Estimates for ideal, clean interfaces

[ML-predicted r2SCAN+rVV10] Cmcm KCuO2(010)/P63mc GaN(10-10): work of separation = 0.47 J/m^2
[ML-predicted r2SCAN+rVV10] R-3c Al2O3(01-12)/P-3m1 SrMg2N2(10-11): work of separation = 1.56 J/m^2